Predictions of a model fitted to DFT for known or invented materials (not simulated directly)

ML-HSE06 run on hexagonal gallium antimonide (GaSb) (P63mc), Si dopant on a Ga site (remark: further charges may be stable) finished: E(1+/0) - E_VBM = 0.74 eV
ML-r2SCAN run on monoclinic barium platinum silicide (BaPt2Si2) (C2/c) finished: bulk elastic modulus = 103 GPa
ML-r2SCAN run on orthorhombic intermetallic CoIr (Pnma) finished: rigidity modulus = 123 GPa
ML-r2SCAN run on monoclinic Zr16Cu8B7W (Cm) finished: E_f = -0.37 eV per atom
ML-r2SCAN run on a-TiO2-HfO2-MgO (16 mol% HfO2 and 9 mol% MgO, balance TiO2) (remark: a learned potential made the glass) finished: ε(0) = 27.0
ML-r2SCAN run on zircon-type YbAsO4 finished: effective mass of electrons = 36 m_e
ML-r2SCAN run on monoclinic intermetallic ZrScZnIn (P21) finished: E_f = -0.40 eV per atom
ML-HSE06 run on monoclinic ZnAl3O(SbO4)3 (P21/m) finished: predicted energy gap = 3.37 eV
ML-r2SCAN run on MnCoB (Fddd) finished: rigidity modulus = 139 GPa
ML-r2SCAN+rVV10 with HSE06 band edges run on PdS2 monolayer in contact with NiSi2(111) (remark: this method failed a lab check) finished: electron barrier height = 0.69 eV
ML-HSE06 run on monoclinic strontium zirconium vanadium oxide (SrZrV2O8) (C2/m), (31-2) slab, from the bulk band edges finished: ionization potential (IP) = 8.63 eV
ML-PBE0 run on Ba2Hf3O8 (P63) (remark: without LO-TO splitting) finished: highest phonon wavenumber at q = 0 (without LO–TO splitting) = 728 cm⁻¹